Estimates, from a fitted model

# ML-estimated characteristic Debye temperature [kelvin]; ML-estimated fusion temperature [K]; ML-estimated highest phonon frequency [cm-1]; ML-estimated ΔH_f [eV/atom]; ML-estimated volume per atom [Å³ per atom]
AsCuNdO 300 1700 390 -1.9 16.74
Mn2Sr 241 1200 230 0.09 22.9
LaNi2B2S 434 1700 680 -0.8 13.41
CLi2Ru3 351 1400 800 0.01 12.20
FeS3Sm 308 1500 360 -1.5 19.40
GePdSr 224 1400 230 -0.77 23.8
ZrIn1.4S0.05Se0.45 254 1600 250 -0.75 22.0
Nb0.8Mo0.2 290 2400 230 -0.06 17.41
Rh6S6Te 311 1400 380 -0.49 16.17
Bi4Dy3Se3 184 1500 160 -1.2 27.3
CdCe2Si3 308 1600 380 -0.67 22.2
CuGdTi 239 1200 210 -0.16 20.2
Fe2Sn0.99Ge0.01Rh (I-4m2) 309 1500 230 -0.22 14.32
As2In2Na3Sb 205 1000 220 -0.43 26.8
As2Cu9Hf 298 1300 270 -0.18 13.26